{"formula": "Ir(111) on B-ended TiB2(0001) (aluminium diboride structure)", "xc": "ML-r²SCAN+rVV10", "remark": "this method failed a lab check", "work of separation [J/m²]": 4.78}
{"formula": "RuMg", "sg": "Pm-3m", "case": "neutral Ru vacancy, Ru-rich", "xc": "ML-r2SCAN", "defect formation energy [eV]": 0.31}
{"formula": "LaAlxY1−xO3 (x = 0.25)–KTaO3 heterointerface (substrate: LaScO3(001))", "xc": "an ML model of a dielectric-dependent hybrid + spin-orbit coupling", "remark": "this method failed a lab check", "hole barrier from the first layer into the second [eV]": -0.10}
{"formula": "Si–GaAs heterointerface (substrate: GaAs(001))", "xc": "ML-HSE06 + spin-orbit coupling", "remark": "this method failed a lab check", "electron barrier from the first layer into the second [eV]": 0.62}
{"formula": "PtMoAgCsO4", "sg": "I4/mmm", "xc": "ML-HSE06", "electronic permittivity": 4.70}
{"formula": "amorphous Hf60Zr30Al10 oxide", "xc": "ML-r²SCAN with HSE06's shift", "remark": "a learned potential made the glass; this method failed a lab check", "estimated Tauc gap [eV]": 5.30}
{"formula": "Os(0001) deposited on Ti-terminated 211 MAX-structured Ti2AlC(0001)", "xc": "ML-r²SCAN+rVV10", "remark": "this method failed a lab check", "work of separation [J/m²]": 6.13}
{"formula": "Cu2HfSeS2", "sg": "C2221", "case": "(110) surface", "xc": "ML-r2SCAN", "surface energy [J/m2]": 0.37}
{"formula": "IrCoZnNb13Ta3", "sg": "I-4m2", "xc": "ML-r2SCAN", "estimated band gap [eV]": 0.00}
{"formula": "amorphous Hf74Ta19Ga7 oxide", "xc": "ML-r2SCAN", "remark": "a learned potential made the glass", "static dielectric constant": 18.7}
{"formula": "melt-quenched amorphous Ta0.77Si0.17Sr0.06O2.325", "xc": "ML-r²SCAN+rVV10", "remark": "a learned potential made the glass", "Young's modulus [GPa]": 83}
{"formula": "(03-1) Ga3AsP2 surface", "sg": "P-1", "case": "from the bulk band edges", "xc": "ML-HSE06", "ionization energy [eV]": 5.50}
{"formula": "(112) Ni2PrGe2 surface", "sg": "I4/mmm", "xc": "ML-RPBE", "adsorption energy of CO by RPBE [eV]": -1.37}
{"formula": "cubic SrTe(100)/cubic ZnSe(110) interface", "xc": "ML-r²SCAN+rVV10 with HSE06 band edges", "valence offset (film less substrate) [eV]": 0.72}
{"formula": "Sc2CaSe3", "sg": "P-3m1", "xc": "ML-r2SCAN", "bulk modulus [GPa]": 73}
{"formula": "(100) Al2ZnSiP4 surface", "sg": "I-4", "xc": "an ML model of the study of adsorption in HSE06 (starting from r²SCAN+rVV10's structures)", "adsorption energy of CO by HSE06 [eV]": -0.75}